Estimates for ideal, clean interfaces

* tetragonal CuAu(001) on top of tetragonal Ni2B(110): ML-r2SCAN+rVV10 W_sep 3.99 J m⁻²
* cubic AuZn(110) on top of hexagonal VB2(10-12): ML-r2SCAN+rVV10 W_sep 2.86 J m⁻²
* P6/mmm LaGa2(0001) on Fd-3m YPt2(110): ML-r2SCAN+rVV10 W_sep 2.95 J m⁻²
* cubic Pd3Sn(100) on top of antiperovskite K3OI(100): ML-r2SCAN+rVV10 (remark: this method failed a lab check: work of separation) W_sep 1.25 J m⁻²
* P6/mmm YbSi2(11-20) on P63/mcm Zr5Ge3(0001): ML-r2SCAN+rVV10 W_sep 2.76 J m⁻²
* α-MoB(001) on top of tetragonal ZrSiS(001): ML-r2SCAN+rVV10 W_sep 1.04 J m⁻²
* trigonal La2O3(01-11) on top of TiO2(100) [P42/mnm]: ML-r2SCAN+rVV10 W_sep 1.32 J m⁻²
* orthorhombic Hf3AlN(001) on top of C49 ZrSi2(010): ML-r2SCAN+rVV10 W_sep 3.55 J m⁻²
* Si-terminated Mo3Si(110)/Ba(110) interface: ML-r2SCAN+rVV10 (remark: this method has passed no lab check, and failed one on pairs that react) W_sep 2.11 J m⁻²
* I4/mmm In(101) on P-3m1 Co2AlSi2(0001): ML-r2SCAN+rVV10 W_sep 1.54 J m⁻²
* hexagonal VP(10-10) on top of bcc K(110): ML-r2SCAN+rVV10 W_sep 0.94 J m⁻²
* hexagonal Hf3Al3C5(0001) on top of cubic LaPt2(111): ML-r2SCAN+rVV10 W_sep 3.57 J m⁻²
* cubic ScPt(110) on top of rhombohedral RbLaSe2(11-20): ML-r2SCAN+rVV10 (remark: this method failed a lab check: work of separation) W_sep 0.9 J m⁻²
* Pmmn Cu3Ge(001) on P21212 Pd7Se4(110): ML-r2SCAN+rVV10 W_sep 2.28 J m⁻²
* Pu2C3-type Y2C3(110) on top of monoclinic Pt3Si(10-1): ML-r2SCAN+rVV10 W_sep 3.09 J m⁻²
* cubic TmAu(110) on top of rhombohedral Ga2O3(0001): ML-r2SCAN+rVV10 (remark: this method failed a lab check: work of separation) W_sep 2.4 J m⁻²
* Cmcm YSi(010) on Pm-3m YPt3(110): ML-r2SCAN+rVV10 W_sep 4.48 J m⁻²
* Pnma ZrPtGe(100) on Fm-3m LiBr(100): ML-r2SCAN+rVV10 (remark: this method failed a lab check: work of separation) W_sep 1.02 J m⁻²
* L12 Ni3Si(111) on top of c-BN(111)A: ML-r2SCAN+rVV10 (remark: this method failed a lab check: work of separation) W_sep 3.64 J m⁻²
* hcp Lu(10-10) on top of tetragonal Ba4As2O(001): ML-r2SCAN+rVV10 (remark: this method failed a lab check: work of separation) W_sep 1.23 J m⁻²
* orthorhombic YGe3(001) on top of trigonal Ti2O(0001): ML-r2SCAN+rVV10 W_sep 3.37 J m⁻²
* tetragonal TaO2(100) on top of D0a TaNi3(001): ML-r2SCAN+rVV10 W_sep 1.96 J m⁻²
* cubic NiMnSb(100) on top of cubic MgAl2O4(100): ML-r2SCAN+rVV10 (remark: this method failed a lab check: work of separation) W_sep 2.25 J m⁻²
* P63/mcm Zr5Al3C(0001) on R-3m GeSb2Te4(0001): ML-r2SCAN+rVV10 (remark: this method failed a lab check: work of separation) W_sep 2.14 J m⁻²